Predictions of a model fitted to DFT for real and hypothetical materials (not calculations).

Formula; Functional; Remark; Result
amorphous Ge0.9Al0.1O1.95 on Si; ML-r2SCAN with hybrid band edges; "a learned potential made the glass; this method failed a lab check"; conduction band offset (Ge0.9Al0.1O1.95 minus Si) 0.69 eV
Ca0.9Hf0.1O1.1/single-layer MoS2 insulator-semiconductor interface; ML-r2SCAN with hybrid band edges; "a learned potential made the glass; this method failed a lab check"; conduction band offset (Ca0.9Hf0.1O1.1 minus MoS2) 3.17 eV